Estimates, from a fitted model

Columns: ML-estimated formation enthalpy [eV/at.]; ML-estimated thermal conductivity [W/(m K)]; ML-estimated Young's modulus [GPa]; ML-estimated atomic volume [Å³/atom]; ML-estimated characteristic Debye temperature [K]
LaIn: -0.59, 13.2, 56, 31.0, 184
SmNb: 0.03, 13.5, 62, 24.8, 184
Cu3CrN3: 0.04, 4.73, 121, 11.18, 383
NbSi (Cmcm): -0.64, 31.6, 292, 15.31, 521
Li3AlTl3PdBr11: -1.2, 0.445, 14.7, 30.4, 116
Zn5P: -0.07, 16.5, 87, 17.51, 270
Cs3P: -0.39, 0.492, 13.6, 43.2, 108
Rb2AgBr3: -1.5, 0.53, 19.0, 35.0, 136
Sm2MnN3: -1.4, 4.41, 222, 13.59, 415
CsSrCl3: -2.7, 1.05, 27.1, 34.7, 185
NbBe2: -0.28, 41.6, 298, 11.46, 644
As0.59P0.41: -0.02, 9.0, 55, 21.2, 254
GdO: -3.1, 16.0, 203, 14.79, 366
Cu3S2: -0.27, 2.74, 72, 15.57, 289
KN8: 0.31, 2.42, 25.0, 14.74, 277
Er2Hf2O7: -3.9, 1.82, 242, 12.87, 458